Crystal	Functional	Remark	Effective work function (EWF) [eV]
Mn3Co on amorphous HfSiO4	ML-r²SCAN	a learned potential made the glass; this method failed a lab check	4.42